# Neural-network predictions for real and hypothetical materials (not first-principles results)

With ML-r2SCAN+rVV10, we obtain for melt-quenched amorphous Hf0.57Ba0.32Si0.11O1.68 (remark: a learned potential made the glass) a Young modulus of 80 GPa.

Calculations on amorphous Co77Fe10Al8B5 with ML-r2SCAN (remark: a learned potential made the glass) yield a density of 8.11 g/cc.

With ML-r2SCAN, we obtain for MgNb12CdN6Te4 [P-6] an estimated electronic band gap of 0.00 eV.

Calculations on SrCaBi8N9O9 [C2/c] with ML-r2SCANh yield an estimated electronic band gap of 0.00 eV.

Calculations on V35In2B14Sb5S16 [P3m1] with ML-PBEsol yield a resistivity ρ at 300 K of 72 μΩ cm.

Calculations on melt-quenched amorphous Ge63Te37 with ML-r2SCAN (remark: a learned potential made the glass) yield an ε_s of 28.0.

Calculations on Ba2SeO5 [Pnma] with ML-HSE06 yield a high-frequency relative permittivity of 3.44.

With ML-r2SCAN, we obtain for Gd3Zn4Ge4 [Immm] a G of 52 GPa.

With ML-r2SCAN with HSE06 band edges, we obtain for Ba on Sr's site in SrNH [Pnma] (remark: further charges may be stable) an E(0/+) - E_VBM of 0.25 eV.

With ML-HSE06, we obtain for BiMn2ScO6 [R3] an estimated electronic band gap of 1.30 eV.

With ML-r2SCAN, we obtain for Y4Sn3Al [P4/mmm] a G of 31.2 GPa.

Calculations on Sr5Fe2F16 [Ccce] with ML-HSE06 yield a high-frequency relative permittivity of 2.24.